# Estimates from a network trained on simulations for possibly hypothetical materials (not calculations)

formula  symmetry  theory  result
Zr₁₃GaSb₂As₆  No. 63  ML-r²SCAN  plasma energy 2.19 eV
Y₂HfIr₄Ga₃  No. 115  ML-r²SCAN  plasma energy 3.26 eV
ThFeSb  F-43m  ML-r²SCAN  r2SCAN plasma frequency 1.88 eV
Y4Se3  Pm  ML-r²SCAN  plasma energy 1.54 eV
Mn2WGe  Fm-3m  ML-r²SCAN  plasma energy 2.93 eV
Sc₂HfTa₂Se  No. 129  ML-r²SCAN  plasma energy 3.34 eV
Ir₆Sn₂B  No. 118  ML-r²SCAN  plasma energy 2.46 eV
Hf8Si8Bi8Pd7Pt  F-43m  ML-r²SCAN  plasma energy 1.53 eV
BaMo6Se4S4  P1  ML-r²SCAN  plasma energy 0.86 eV
Zn₂VNi₉  No. 123  ML-r²SCAN  plasma energy 2.99 eV
YZr₂Cu₆  No. 191  ML-r²SCAN  plasma energy 4.44 eV
Tm3MnGe2C2  P3m1  ML-r²SCAN  plasma energy 3.33 eV
Sr₂Ga₃  No. 43  ML-r²SCAN  plasma energy 2.58 eV
Y₄MgInGe₄  No. 12  ML-r²SCAN  plasma energy 2.24 eV
Cu₃Au₂Ga  No. 160  ML-r²SCAN  plasma energy 7.38 eV
Ce₄Y₃  No. 139  ML-r²SCAN  plasma energy 2.66 eV
LaMgScRh₃  No. 123  ML-r²SCAN  plasma energy 4.43 eV
La₆CoBi₂  No. 38  ML-r2SCAN+rVV10  plasma energy 1.63 eV
MnFe₂  No. 71  ML-r²SCAN  plasma energy 3.90 eV
InGa₄Pt₃Rh₆  No. 160  ML-r²SCAN  plasma energy 4.09 eV
W₃PtZn₂  No. 99  ML-r²SCAN  plasma energy 4.07 eV
Al₅Ga₂Sn  No. 140  ML-r²SCAN  plasma energy 7.91 eV
PtZn₂Al₃  No. 36  ML-r²SCAN  plasma energy 4.43 eV
CuRuO3  Cmmm  ML-r²SCAN  plasma energy 1.89 eV